Machine-learning estimates, not calculations

4H-SiC, first-neighbour pair formed by the N interstitial and the Be-on-Si substitution
functional: ML-HSE06
fixed-charge binding energy for Be_Si(0) + N_i(+2) → Be_Si–N_i(+2): 3.29 eV

alpha-Al2O3 (R-3c), 1NN complex of Te occupying one O site with one Mg atom in place of a host Al atom
functional: ML-HSE06
remark: shallow levels aren't counted
+1/0 level relative to the VBM: 2.21 eV

monoclinic ZrO2, C on the O sublattice as a nearest neighbour of the B_Zr substitutional defect
functional: surrogate HSE06
binding energy (positive if they attract) (B_Zr(-1) + C_O(+4) → B_Zr–C_O(+3)): 4.28 eV

tetragonal SnO, vanadium hopping between interstitial positions, q=+1
functional: ML-r2SCAN meta-GGA
migration barrier: 0.81 eV

zircon-type HfSiO4, Ga at a Si site beside Cl at an O site
functional: estimated HSE06
remark: shallow levels aren't counted
transition level above valence band (0/-2): 6.27 eV

wurtzite GaN, interstitial vanadium paired with sodium replacing gallium
functional: estimated hybrid DFT (HSE06)
remark: shallow levels aren't counted
transition level ε(2+/+) measured from the VBM: 0.2 eV

silicon, interstitial Li beside a Cu_i interstitial
functional: surrogate HSE06
remark: shallow levels aren't counted
ε(+2/+1) above the valence band maximum: 0.6 eV

BAs, Mn in interstitial configuration in the +2 charge state, zinc-blende
functional: ML-predicted r2SCAN
migration barrier: 1.81 eV

alpha-quartz SiO2 (P3221), vacancy of Si next to interstitial F
functional: ML-estimated HSE06
binding energy (positive if they attract) (Fermi level at the valence band's top): 2.89 eV

w-AlN, nearest-neighbor pair of Na on the Al site and a C_Al substitution
functional: ML-estimated HSE06
binding energy (positive if they attract) (Fermi level at mid-gap): 1.84 eV

monoclinic HfO2, B substituting for Hf paired with Be on the Hf site
functional: surrogate HSE06
Fermi-level-dependent binding energy at mid-gap: 0.2 eV

HfZrO4 (Pc), complex of C on the Hf site and Na on the Zr site, an ordered alloy
functional: surrogate HSE06
binding energy for C_Hf(+1) + Na_Zr(0) → C_Hf–Na_Zr(+1): 1.63 eV

monoclinic Ga2O3, complex of bromine replacing an oxygen atom and interstitial gallium
functional: surrogate HSE06
remark: shallow levels aren't counted
energy of the +4/+2 transition above the valence band top: 3.25 eV

LiTaO3 (R3c), H migration by the interstitial mechanism, rhombohedral, charge -1
functional: ML-HSE06
migration enthalpy: 0.76 eV

wurtzite ZnO (P63mc), Ga-on-Zn substitution immediately neighbouring one Mn atom in an interstitial position
functional: ML-HSE06
binding energy evaluated at the valence band's top: -1.61 eV

ZnTe, interstitial Sn atom, q = +1, zinc-blende
functional: ML-r2SCAN
long-range migration barrier: 0.84 eV

h-BN (P63/mmc), nearest-neighbor pair of an Y_B substitution and Si replacing a B atom
functional: ML-HSE06
binding energy evaluated at the conduction band's bottom: 0.94 eV

rock-salt MgO, F substituting for O paired with substitutional Ge on the Mg sublattice
functional: ML-HSE06
pair binding energy (F_O(+1) + Ge_Mg(+2) → F_O–Ge_Mg(+3)): -0.97 eV

cubic In2O3, Cd on In's site next to interstitial Cu
functional: estimated HSE06
reaction energy gain for Cd_In(-1) + Cu_i(+1) → Cd_In–Cu_i(0): 0.8 eV

2H-MoS2 (P63/mmc), nearest-neighbour configuration of the Sn-on-Mo substitution and the W_Mo substitutional defect
functional: surrogate HSE06
remark: shallow levels aren't counted
distance of the -1/-2 level below the conduction band: 0.74 eV

diamond-cubic Ge (Fd-3m), complex of an extra, interstitial Li atom and an extra, interstitial N atom
functional: ML-estimated HSE06
binding energy of the 0 complex: 1.05 eV

cubic CdTe, Co interstitial adjacent to P at a site normally held by Te
functional: ML-predicted HSE06
remark: shallow levels aren't counted
thermodynamic charge transition level (+1/0) from the valence band: 0.55 eV